# Learned estimates of DFT results for real and hypothetical materials (not first-principles results)

ML-HSE06 + SOC gives Al0.4375Ga0.5625Sb/In0.75Ga0.25As0.875Sb0.125 on In0.625Al0.375As(001) (remark: this method failed a lab check) a CBO (second layer − the first layer) of -1.1 eV.
ML-DFT (r2SCAN) predicts that Co₆Ge₅ (C2/m, #12) has an average linear thermal expansivity at room temperature of 13 ppm/K.
ML-hybrid DFT (HSE06) predicts that SnO(SeO₃) (Pc, #7) has an estimated energy band gap of 3.7 eV.
ML-hybrid DFT (HSE06) gives As on Si's site in ZnBeSi2N4 (I-4) (remark: further charges may be stable) a charge-state transition level (+/0) referenced to the VBM of 4.2 eV.
ML-DFT (r2SCAN) predicts that Hf₆Mg₂GaCu₃ (Cmcm, #63) has an estimated energy band gap of 0.0 eV.
ML-r2SCAN+D3 gives glassy Cu₈As₆₉Sb₂₃ (remark: a learned potential made the glass) a per-atom formation energy of -0.1 eV/atom.
ML-DFT (r2SCAN) gives the interface between Mo₃W and amorphous Al₂O₃ (remark: a learned potential made the glass; this method failed a lab check) an effective work function (EWF) of 4.0 eV.
ML-r2SCAN+rVV10 gives an Ir (001) coating on Nb₂C (0001) (remark: this method failed a lab check) a work of interfacial separation per unit area of 6.6 J/m2.
ML-DFT (r2SCAN) gives the (100) surface of LaAl3Te6 (I422) a surface energy of 0.2 J/m2.
ML-DFT (r2SCAN) gives LaCo2SnP (P4/nmm) a bulk modulus of 117 GPa.
ML-DFT (r2SCAN) gives Sb3Ag on amorphous HfO2 (remark: a learned potential made the glass; this method failed a lab check) an effective work function (EWF) of 4.6 eV.
ML-hybrid DFT (HSE06) gives AlClF4 (P21/c) an estimated energy band gap of 4.8 eV.
ML-DFT (r2SCAN) predicts that a-Fe₄₇Ni₂₉B₁₂P₁₂ (remark: a learned potential made the glass) has an energy of formation ΔE_f of -0.1 eV/atom.
ML-HSE06 + SOC gives the Hg₀.₅₆₂₅Cd₀.₃₇₅Mg₀.₀₆₂₅S/AlₓGa₁₋ₓP (x = 0.6875) interface on a (001) AlAs substrate (remark: this method failed a lab check) a CBO (second layer − the first layer) of 1.0 eV.
ML-DFT (r2SCAN) predicts that ZrIr3 on Ge(001) has an areal energy density of the interface of 0.6 J/m2.
ML-DFT (r2SCAN) predicts that Ti6Al2H (Fm-3m) has an E_form of -0.3 eV/atom.
ML-r2SCAN with HSE06 band edges gives the NbCr₂/6H-SiC (0001) interface (remark: this method failed a lab check) an electron injection barrier of 1.0 eV.
ML-r2SCAN+rVV10 gives SiO(SeO3) (P21/c) an E_form of -1.8 eV/atom.
ML-DFT (r2SCAN) gives YBi₂Cu₂O₄S₂ (I4/mmm, #139) a bulk modulus of 81 GPa.
ML-r2SCAN+rVV10 predicts that Pnma Ca2Ge(100) on I41/amd ZrSiO4(100) (remark: this method failed a lab check) has an interface separation energy of 1.0 J/m2.
ML-r2SCAN with HSE06 band edges gives the Hf₅Sn₃/Si (001) interface (remark: this method failed a lab check) an electron injection barrier of 0.3 eV.
ML-DFT (r2SCAN) gives Lu₆TeO₁₂ (R3̄, #148) an E_form of -3.4 eV/atom.
ML-DFT (r2SCAN) gives La2Cu3Al2 (R-3m) a bulk modulus of 71 GPa.
ML-DFT (r2SCAN) predicts that LaSm₂AlFe₄ (P4₂/nnm, #134) has an intraband plasma frequency of 2.5 eV.